Machine-learning estimates, not calculations

Compound; Space group; Case; Method; Result
ferroelectric orthorhombic HfO2; -; (Mn_i–W_Hf) defect complex; surrogate hybrid DFT (HSE06); association energy (W_Hf⁴⁻ + Mn_i⁻ → (W_Hf–Mn_i)⁵⁻, > 0 is attractive) 0.63 eV
monoclinic ZrO2; P21/c; Mo on Zr's site next to interstitial Cr; ML-estimated hybrid DFT (HSE06); association energy (Mo_Zr⁻ + Cr_i⁻ → (Mo_Zr–Cr_i)²⁻, > 0 is attractive) 0.71 eV
hexagonal GaN; -; (Ga_i–v_N) defect complex; ML-estimated hybrid DFT (HSE06); association energy (neutral defects, > 0 is attractive) 3.39 eV
3C-SiC; -; (Co_i–N_Si) defect complex; estimated hybrid DFT (HSE06); association energy (N_Si⁰ + Co_i⁺ → (N_Si–Co_i)⁺, > 0 is attractive) 1.03 eV
anatase (TiO2); -; (Y_Ti–B_Ti) defect complex; estimated hybrid DFT (HSE06); association energy (B_Ti⁻ + Y_Ti⁻ → (B_Ti–Y_Ti)²⁻, > 0 is attractive) 0.29 eV
diamond cubic Si; -; (Ni_i–S_Si) defect complex; ML-hybrid DFT (HSE06); association energy (Fermi level at the conduction band minimum, > 0 is attractive) 0.43 eV
2H-MoS2; -; (Mn_i–Re_Mo) defect complex; ML-estimated hybrid DFT (HSE06); association energy (neutral defects, > 0 is attractive) 0.54 eV
sinoite (Si2N2O); -; (N_O–Ge_Si) defect complex; ML-estimated hybrid DFT (HSE06); association energy (neutral defects, > 0 is attractive) 0.21 eV
zinc blende AlAs; -; (v_As–Ca_Al) defect complex; estimated hybrid DFT (HSE06); association energy (Fermi level at the conduction band minimum, > 0 is attractive) 0.72 eV
w-AlN; -; (W_Al–Si_N) defect complex; estimated hybrid DFT (HSE06); association energy (neutral defects, > 0 is attractive) 3.3 eV
monoclinic Ga2O3; -; (Y_Ga–As_O) defect complex; ML-estimated hybrid DFT (HSE06); association energy (As_O⁵⁺ + Y_Ga⁰ → (As_O–Y_Ga)⁵⁺, > 0 is attractive) 0.12 eV
theta-Al2O3; C2/m; Ni on Al's site next to a vacancy of Al; estimated hybrid DFT (HSE06); association energy (neutral defects, > 0 is attractive) 0.82 eV
diamond-cubic Ge; -; (Mg_Ge–In_Ge) defect complex; ML-hybrid DFT (HSE06); association energy (In_Ge⁻ + Mg_Ge²⁻ + 3 h⁺ → (In_Ge–Mg_Ge)⁰, > 0 is attractive) 0.11 eV
cubic diamond (C); -; (S_C–In_C) defect complex; ML-estimated hybrid DFT (HSE06); association energy (In_C⁻ + S_C²⁺ → (In_C–S_C)⁺, > 0 is attractive) 2.82 eV
B4 ZnO; -; complex of vanadium in an interstitial position and fluorine in an interstitial position; surrogate hybrid DFT (HSE06); association energy (Fermi level at the conduction band minimum, > 0 is attractive) 0.95 eV
α-quartz SiO2; P3221; Al on Si's site next to Sr on Si's site; ML-predicted hybrid DFT (HSE06); association energy (Al_Si⁻ + Sr_Si⁻ → (Al_Si–Sr_Si)²⁻, > 0 is attractive) -0.18 eV
α-quartz GeO2; P3121; B on Ge's site next to Cu on Ge's site; ML-hybrid DFT (HSE06); association energy (B_Ge⁰ + Cu_Ge⁰ → (B_Ge–Cu_Ge)⁰, > 0 is attractive) 1.27 eV
zinc blende SiGe; -; (Cu_i–Sb_Si) defect complex, an ordered alloy; ML-predicted hybrid DFT (HSE06); association energy (Fermi level at the valence band maximum, > 0 is attractive) -0.25 eV
ZrHfO4; Pc; (Ta_Hf–Ga_Zr) defect complex, an ordered alloy; ML-estimated hybrid DFT (HSE06); association energy (neutral defects, > 0 is attractive) 4.13 eV
zircon-type ZrSiO4; -; (Sr_Si–N_O) defect complex; ML-estimated hybrid DFT (HSE06); association energy (neutral defects, > 0 is attractive) 1.98 eV
zinc blende CdTe; -; (Sn_Cd–Br_Te) defect complex; ML-predicted hybrid DFT (HSE06); association energy (Br_Te⁺ + Sn_Cd²⁺ → (Br_Te–Sn_Cd)³⁺, > 0 is attractive) -0.7 eV
MgO; Fm-3m; (v_O–Fe_Mg) defect complex; ML-predicted hybrid DFT (HSE06); association energy (Fermi level at the valence band maximum, > 0 is attractive) -1.46 eV
InGaZnO4; P2/m; F on O's site next to Nb on Zn's site, an ordered alloy; ML-hybrid DFT (HSE06); association energy (F_O⁺ + Nb_Zn³⁺ → (F_O–Nb_Zn)⁴⁺, > 0 is attractive) -1.02 eV
h-BN; -; (P_N–B_N) defect complex; estimated hybrid DFT (HSE06); association energy (B_N⁰ + P_N⁰ → (B_N–P_N)⁰, > 0 is attractive) 0.9 eV